Estimated by a model fitted to DFT

film of Mg(10-11) on monoclinic MoO2(100) by surrogate r²SCAN+rVV10 → work of separation 1.89 J/m²
film of TaC(100) on Ti2InN(0001) by surrogate r²SCAN+rVV10 → work of separation 4 J/m²
film of Nb2AlC(0001) on BaMoO4(001) by surrogate r²SCAN+rVV10 (remark: this method failed a lab check: work of separation) → work of separation 2.06 J/m²
Pb(111)–SrMoO4(001) interface by surrogate r²SCAN+rVV10 (remark: this method failed a lab check: a work of adhesion's change between two substrates) → work of separation 0.35 J/m²
film of TaTe4(110) on Ag2SiO3(001) by surrogate r²SCAN+rVV10 (remark: this method failed a lab check: work of separation) → work of separation 0.91 J/m²
Cmcm SrSn(001) on Pnna BiNbO4(100) by surrogate r²SCAN+rVV10 (remark: this method failed a lab check: work of separation) → work of separation 1.37 J/m²
Fm-3m DyH2(110) on Pm-3m TiRe(100) by surrogate r²SCAN+rVV10 → work of separation 3.02 J/m²
I41/a CaMoO4(001) on I-42d CaGeN2(001) by surrogate r²SCAN+rVV10 → work of separation 1.37 J/m²